ML estimates for possibly hypothetical materials (not calculations).

We ran ML-r2SCAN meta-GGA on orthorhombic Ba₄In₃Co in Pmm2 and found that its predicted band gap is 0.00 eV.
When BaIrGa3 in Pm-3m is calculated with ML-r2SCAN meta-GGA, the bulk modulus is 85 GPa.
We ran ML-r2SCAN+rVV10 with HSE06 band edges on 1L MoSe₂ in contact with Ti(112̄0) (remark: this method failed a lab check) and found that its electron barrier is 1.02 eV.
When orthorhombic VGa₃BP₃O₁₆ in Pmmm is calculated with ML-HSE06 hybrid DFT, the electronic permittivity is 3.11.
We ran ML-r2SCAN meta-GGA on a Ta₂B/H-terminated diamond(001) stack and found that its interface energy is 3.40 J/m².
We ran ML-r2SCAN+rVV10 on 48PbO·26ZnO·26HfO₂ glass (remark: a learned potential made the glass) and found that its Young's modulus is 53 GPa.
We ran ML-r2SCAN meta-GGA on LiCo2B2 in I4/mmm and found that its formation energy is -0.13 eV/atom.
We ran ML-r2SCAN with HSE06 band edges on a La-for-Sr substitution in orthorhombic SrTi₄O₉ in Pmmn (in the growth that favours it most) (remark: further charges may be stable) and found that its formation energy with Fermi level in mid gap is -1.16 eV.